Predictions of a model fitted to DFT for possibly hypothetical materials

1. ScRu5Ag2 (I4/mmm): ML-DFT-r2SCAN R(650 nm) 70 %
2. MgIrAs (P$\bar{6}$2m, hexagonal): ML-DFT-r2SCAN R(650 nm) 52 %
3. YPt$_2$Ge$_3$ (Cmcm, orthorhombic): ML-DFT-r2SCAN R(650 nm) 54 %
4. Pd$_7$MgAg$_2$ (I4/mmm, tetragonal): ML-DFT-r2SCAN R(650 nm) 63 %
5. Cs$_6$Ti$_6$Zn$_5$Ru$_3$Rh$_4$ (P3m1, trigonal): ML-DFT-r2SCAN R(650 nm) 47 %
6. TiIrGa (Pnma, orthorhombic): ML-DFT-r2SCAN R(650 nm) 53 %
7. CuZr$_4$ (I4/m, tetragonal): ML-DFT-r2SCAN R(650 nm) 62 %
8. ZrAlNiSi$_2$ (C2/m, monoclinic): ML-DFT-r2SCAN R(650 nm) 51 %